Source of all values: a machine-learned model estimating the named method's output, not calculations or measurements. Some random noise has been added.

ML-estimated HSE06 | the silver–aluminum complex (Ag_Hf–Al_Hf) in o-HfO2 (Pca21, No. 29) | Eb for neutral defects (positive = bound) | about 0.23 eV
Density functional theory with ML-estimated HSE06 puts the E_b (energy released on pairing) for neutral pair from neutral constituents for the C_O–Sb_In pair in cubic In2O3 at 2.1 eV.
We report the ML-estimated HSE06 binding energy (positive if they attract) (between neutral defects) for Sb_Si–Na_i in alpha-quartz silicon dioxide (P3221, No. 154) as 1.8 eV.
With the ML-estimated HSE06 functional, the E_bind (neutral defects, energy cost of separating the pair) for the Co–Hf complex (Co_{Mo}–Hfᵢ) in 2H-molybdenum disulphide works out to 3.9 eV.
If you need the pair binding energy for neutral defects (positive if bound) for a selenium substitutional on oxygen next to an interstitial chlorine atom in magnesium oxide (Fm-3m), ML-estimated HSE06 gives 0.7 eV.
The ML-estimated HSE06 value of the pairing energy (neutral defects, positive means attraction) for the Na–Nb complex (Naᵢ–Nbᵢ) in tetragonal hafnium(IV) silicate (I4₁/amd) is 0.46 eV.
